Estimated by a model fitted to DFT

estimated HSE06 run on monoclinic HfO2 (P21/c), single Sn atom replacing Hf as a nearest neighbour of substitutional P on the Hf site finished: stabilization energy of the pair in P_Hf(+1) + Sn_Hf(0) → P_Hf–Sn_Hf(+1) = 0.28 eV
ML-estimated HSE06 run on wurtzite ZnO (P63mc), Ga occupying one O site paired with Al substituting for Zn at nearest-neighbour distance finished: association energy for Al_Zn(+1) + Ga_O(+1) → Al_Zn–Ga_O(+2) = -0.5 eV
ML-HSE06 run on litharge-type SnO, first-neighbour pair formed by one P atom in place of a host O atom and the F_i defect finished: pair binding energy for a Fermi level at the valence band's top = 0.91 eV
surrogate HSE06 run on wurtzite GaN (P63mc), As_N-Zr_Ga pair finished: binding energy for As_N(0) + Zr_Ga(+1) → As_N–Zr_Ga(+1) = -0.14 eV
ML-estimated HSE06 run on beta-Si3N4 (P63/m), Ag_Si-O_i complex finished: energy lowering upon pairing, Ag_Si(-1) + O_i(0) → Ag_Si–O_i(-1) = 1 eV
estimated HSE06 run on α-quartz SiO2, Cr_i-Na_i complex finished: fixed-charge binding energy for Cr_i(+1) + Na_i(+1) → Cr_i–Na_i(+2) = -0.94 eV
ML-HSE06 run on hexagonal BN, B_N-In_B pair finished: binding energy with the Fermi level at mid-gap = 1.29 eV
ML-predicted HSE06 run on Ge-I, complex of the In-on-Ge substitution and one Au atom in place of a host Ge atom at nearest-neighbour separation finished: binding energy for Au_Ge(-1) + In_Ge(-1) → Au_Ge–In_Ge(-2) = 0.36 eV
surrogate HSE06 run on Si2N2O (Cmc21), Cl_i-Co_i pair finished: binding energy for Cl_i(-1) + Co_i(-1) → Cl_i–Co_i(-2) = 0.69 eV
ML-predicted HSE06 run on α-Al2O3, F_O-P_O complex finished: binding energy at E_F = mid-gap = 0.9 eV
ML-HSE06 run on β-Ga2O3, 1NN complex of Ni occupying one Ga site with the Zr_Ga substitutional defect finished: pair binding energy at total charge +1 = 0.02 eV
ML-HSE06 run on m-ZrO2, Ni_i interstitial beside substitutional As on the O sublattice finished: pair binding energy at total charge +7 = -1.03 eV